Surrogate-model predictions

P63/mmc Hf3Al3C5(0001)/F-43m GaN(111)A junction by ML-predicted r2SCAN+rVV10 (remark: this method failed a lab check: work of separation) -> W_sep 3.43 J/m2
P21/c NdCuS2(001)/R-3m Bi2GeTe4(0001) junction by ML-predicted r2SCAN+rVV10 -> W_sep 0.3 J/m2
P63/mmc Hf3Al3C5(0001)/P6/mmm ThIr5(0001) junction by ML-predicted r2SCAN+rVV10 -> W_sep 4.28 J/m2
Pnma YScO3(001)/P-4m2 Ga2AsP(112) [zincblende (110)] junction by ML-predicted r2SCAN+rVV10 -> W_sep 1.62 J/m2
Pnma NiGe(001)/P42/mnm CrO2(101) junction by ML-predicted r2SCAN+rVV10 -> W_sep 1.61 J/m2
Pnma Nb2C(100) on P4/mbm Hf3Ge2(111) by ML-predicted r2SCAN+rVV10 -> W_sep 4.1 J/m2
P6/mmm MgB2(10-10)/Pm-3m PdCu3(110) junction by ML-predicted r2SCAN+rVV10 -> W_sep 3.9 J/m2
I4/mmm Pt2Si(112)/P213 RhSi(110) junction by ML-predicted r2SCAN+rVV10 -> W_sep 2.76 J/m2
R-3m YOF(01-12) on F-43m ZnS(111)A by ML-predicted r2SCAN+rVV10 -> W_sep 0.92 J/m2
P63/mmc Pr(0001)/P63/mmc AlTi4N3(0001) junction by ML-predicted r2SCAN+rVV10 -> W_sep 2.8 J/m2
Cmc21 Bi2SiO5(110)/Cmc21 Bi2GeO5(100) junction by ML-predicted r2SCAN+rVV10 -> W_sep 0.8 J/m2
Fm-3m TbN(100)/Pm-3m CsPbCl3(100) junction by ML-predicted r2SCAN+rVV10 -> W_sep 0.69 J/m2
I4/mcm Mo5Ge3(101)/I4/mcm CuAl2(211) junction by ML-predicted r2SCAN+rVV10 -> W_sep 3.13 J/m2
P42/mnm MoO2(001)/Pm-3n Mo3Ga(111) junction by ML-predicted r2SCAN+rVV10 -> W_sep 3.41 J/m2
Cmcm Nb2B3(010)/I-42d CuBS2(101) junction by ML-predicted r2SCAN+rVV10 (remark: this method failed a lab check: work of separation) -> W_sep 2.6 J/m2
P63/mmc Mg(10-10)/P6/mmm LaGa2(10-11) junction by ML-predicted r2SCAN+rVV10 -> W_sep 1.5 J/m2
I4/m Nb4N5(001)/Fm-3m HfN(100) junction by ML-predicted r2SCAN+rVV10 -> W_sep 3.52 J/m2
F-43m CdTe(100)/Fm-3m LaP(100) junction by ML-predicted r2SCAN+rVV10 -> W_sep 0.66 J/m2
Pm-3m BaSnO3(110)/Ima2 Ba2In2O5(100) junction by ML-predicted r2SCAN+rVV10 -> W_sep 2.32 J/m2
Pnma CoB(210)/I41/a SrMoO4(001) junction by ML-predicted r2SCAN+rVV10 (remark: this method failed a lab check: work of separation) -> W_sep 0.75 J/m2
Pm-3m NbIr3(100)/Pnma IrGe(001) junction by ML-predicted r2SCAN+rVV10 -> W_sep 4.31 J/m2
Al3Sc(111)–anti-CdI2-type Nb2C(01−11) interface by ML-predicted r2SCAN+rVV10 (remark: this method has passed no lab check, and failed one on pairs that react) -> W_sep 3.07 J/m2
Pm-3m NbO(100)/Pnnm CaCl2(010) junction by ML-predicted r2SCAN+rVV10 (remark: this method failed a lab check: work of separation) -> W_sep 0.75 J/m2
R-3 Pd20Te7(11-20)/I41md TaAs(103) junction by ML-predicted r2SCAN+rVV10 -> W_sep 1.97 J/m2
I4/mcm Cr5B3(001)/P6/mmm ZrB2(11-20) junction by ML-predicted r2SCAN+rVV10 -> W_sep 5.07 J/m2
Fm-3m GdSb(100) on Fm-3m Pd(100) by ML-predicted r2SCAN+rVV10 -> W_sep 3.12 J/m2
P63/mmc Os(0001) on Cmc21 Gd3GaO6(110) by ML-predicted r2SCAN+rVV10 (remark: this method failed a lab check: work of separation) -> W_sep 1.53 J/m2
P6/mmm LaCu2(10-11)/P63/mmc Ta4AlC3(0001) junction by ML-predicted r2SCAN+rVV10 -> W_sep 3.08 J/m2
C2/m Ni3Sn4(100)/I-42d MgGeP2(001) junction by ML-predicted r2SCAN+rVV10 (remark: this method failed a lab check: work of separation) -> W_sep 2 J/m2
Cmc21 MoP2(010)/Pm-3m KHgF3(100) junction by ML-predicted r2SCAN+rVV10 (remark: this method failed a lab check: work of separation) -> W_sep 1.47 J/m2
Im-3m Cr(110)/R-3c IrF3(10-14) junction by ML-predicted r2SCAN+rVV10 (remark: this method failed a lab check: work of separation) -> W_sep 4.69 J/m2
Cmc21 BaZnF4(010) on I-42d CuInSe2(101) by ML-predicted r2SCAN+rVV10 -> W_sep 0.29 J/m2